Estimates, from a fitted model

compound | ML-estimated microhardness [GPa]
Ce0.7Hf0.3 [R-3m] = 0.8
Fe11MnV = 5.0
In0.85N0.15Pd = 3.5
Ta0.8Nb0.2B2 = 25
Ti0.4W0.6C = 30
Ge3Pt2 = 4.9
Hf5Si4 = 12
GeB2S5 = 3.6
Be2Br5Na = 0.9
W0.9S0.1N0.94 = 22
CrMgNi = 3.8
Cd6CuGa15S14Tl = 2.3
Cu5P3 = 3.5
SnCl4 = 0.56
MoPdSiVZr = 9
hexagonal Co2P3 [P63/mmc] = 12
AsLaSi = 5.4
Nb1.25Co1.75 = 13
F5N = 0.40
hexagonal CMo2Sn [P63/mmc] = 3.8
Pt5.1Rh0.9 = 0.8
GaB12 = 32
Nb9.6Co3.4 = 7.8
As5Nd3Zr = 5.5